Machine-learning estimates, not calculations

When cubic InP (111)A with a rhombohedral Sb (0001) overlayer is calculated with ML-r²SCAN+rVV10 (remark: this method failed a lab check: work of separation), the work per unit area to separate the interface into two free surfaces is 0.54 J m-2.

We ran ML-r²SCAN+rVV10 on tetragonal BiOCl (001) with an orthorhombic BiTi8O7 (010) overlayer (remark: this method failed a lab check: work of separation) and found that its work per unit area to separate the interface into two free surfaces is 0.59 J m-2.

When cubic Ni (110) with a tetragonal Gd2BiO2 (101) overlayer is calculated with ML-r²SCAN+rVV10, the work per unit area to separate the interface into two free surfaces is 2.23 J m-2.

We ran ML-r²SCAN+rVV10 on cubic PbSe (100) with a cubic NdTe (100) overlayer (remark: this method failed a lab check: work of separation) and found that its work per unit area to separate the interface into two free surfaces is 0.95 J m-2.

When cubic CoAl2O4 (111) with a tetragonal SnO2 (101) overlayer is calculated with ML-r²SCAN+rVV10, the work per unit area to separate the interface into two free surfaces is 2.18 J m-2.

When Pnma BeAl2O4(100) on P212121 BeO2H2(011) is calculated with ML-r²SCAN+rVV10, the work per unit area to separate the interface into two free surfaces is 1.49 J m-2.

We ran ML-r²SCAN+rVV10 on tetragonal Ba4As2O (001) with a W (100) [Im-3m] overlayer (remark: this method failed a lab check: work of separation) and found that its work per unit area to separate the interface into two free surfaces is 1.73 J m-2.

We ran ML-r²SCAN+rVV10 on TiO2 (112) [I41/amd] with a trigonal Ti3O (10-11) overlayer (remark: this method failed a lab check: work of separation) and found that its work per unit area to separate the interface into two free surfaces is 2.72 J m-2.

We ran ML-r²SCAN+rVV10 on cubic Ba3SnO (110) with a cubic MgPd (110) overlayer and found that its work per unit area to separate the interface into two free surfaces is 1 J m-2.

When R-3m RbYS2(0001) on P-3m1 CaMg2Sb2(0001) is calculated with ML-r²SCAN+rVV10, the work per unit area to separate the interface into two free surfaces is 0.18 J m-2.

When the interface between Pt (001) and Ga2O3 (100) (β-gallia structure) is calculated with ML-r²SCAN+rVV10 (remark: this method failed a lab check: a work of adhesion's change between two substrates), the reversible work per unit area to separate the interface into two free surfaces is 0.93 J m-2.

We ran ML-r²SCAN+rVV10 on tetragonal FePt (001) with a trigonal Ti2O (01-11) overlayer and found that its work per unit area to separate the interface into two free surfaces is 4.4 J m-2.